{"compound": "Ba4O9Sb2", "space_group": "P6_3/m, #176", "system": "H_i, at the allowed chemical potentials that minimize its formation energy", "method": "ML-r²SCAN with HSE06 band edges", "remark": "further charges may be stable", "formation energy (charge +1, Fermi level at VBM) [eV]": -2.10}